Machine-learning estimates, not calculations

At the ML-HSE06 level, one Al atom in place of a host Zr atom as a nearest neighbour of S occupying one O site in Hf0.5Zr0.5O2 in hafnia's polar orthorhombic form, with Hf and Zr in alternate (001) planes shows an energy lowering upon pairing, Al_Zr(-1) + S_O(+6) → Al_Zr–S_O(+5) of 3.45 eV.
At the surrogate HSE06 level, the Mn interstitial and the N-on-Si substitution side by side in diamond cubic Si shows an energy released by the reaction N_Si(-1) + Mn_i(+1) → N_Si–Mn_i(0) of 2.25 eV.